Surrogate-model predictions

## LiPd(0001) [P-6m2] covered by NiSi2(111) [Fm-3m]
surrogate r²SCAN+rVV10 results
work of separation: 3.15 J/m²

## R-3m Ba3Nb2O8(0001) on Fm-3m CrN(100)
surrogate r²SCAN+rVV10 results
work of separation: 0.52 J/m²